crystal & space group & case & theory & remark & result \\
\hline
cubic CuY8Se7 & Fm-3m & (110) surface & ML-r2SCAN meta-GGA & - & specific surface energy 0.85 J m-2 \\
monoclinic P2O5 & C2/c & - & ML-r2SCAN meta-GGA & - & mh* 3.03 m0 \\
monoclinic C7H7NS5 & P2_1/c & - & ML-r2SCAN+rVV10 & - & mh* 5.7 m0 \\
tetragonal Ni12Mn3Ta & P4/mmm & (112) surface & ML-r2SCAN meta-GGA & - & OOH adsorption energy using the regularized-restored SCAN (r²SCAN) functional 2.36 eV \\
Cu3Au-type HfIr3(110)/tetragonal Ba2ZnN2(001) Schottky contact & - & - & ML-r2SCAN+rVV10 with HSE06 band edges & this method failed a lab check & Schottky barrier Φn 0.24 eV \\
MgAg–InGaP2(001) interface & - & - & ML-r2SCAN meta-GGA & - & areal energy density of the interface 0.29 J m-2 \\
Mg2SnI6 & P-31m & - & ML-r2SCAN+rVV10 & - & mh* 0.93 m0 \\
Sn & R-3m & dilute Hf solute & ML-r2SCAN+rVV10 & - & impurity solution energy relative to its pure element 1.47 eV \\
Co host with O solute at T = 900 K & - & - & ML-r2SCAN meta-GGA & - & free energy change per solute atom on segregation from the bulk to grain boundaries -0.98 eV \\
ML PbI2 on an Ir(100) electrode & - & - & ML-r2SCAN+rVV10 & - & Wad (unrelaxed) 1.65 J m-2 \\
tetragonal AlY5 & P4/mmm & - & ML-r2SCAN meta-GGA & - & modulus of rigidity (G) 29.3 GPa \\
orthorhombic AlRu2Si & Pmmn & - & ML-r2SCAN meta-GGA & - & bulk elastic modulus 243 GPa \\
trigonal HgGd2O4 & P-3m1 & (10-10) surface & ML-r2SCAN meta-GGA & - & specific surface energy 0.75 J m-2 \\
monoclinic BeSrI4 & P2_1/m & - & ML-r2SCAN meta-GGA & - & electronic part of the relative permittivity at the r²SCAN level 3.72 \\
rhombohedral Ag4CuS2 & R-3m & - & ML-r2SCAN+rVV10 & - & bare plasma frequency ωpl 3.35 eV \\
Ge2CoO3 & Pmmn & neutral O vacancy, O-rich & ML-r2SCAN meta-GGA & - & ΔEf 3.80 eV \\